Estimates, from a fitted model

# ML-estimated T_m [kelvins]; ML-estimated shear modulus [GPa]
Br9 In1 Sm2 = 779, 9
F11 Ir1 S3 = 366, 7.7
IrGe₀.₅₉Se₁.₄₁ = 1541, 78
In4 Pr3 Sn4 = 1189, 28
Ag4As6Se11 = 702, 16
Sm0.83Ba0.17S = 2171, 36
ErIrS = 2098, 58
Ca2 Mn1 O7 Si2 = 1642, 38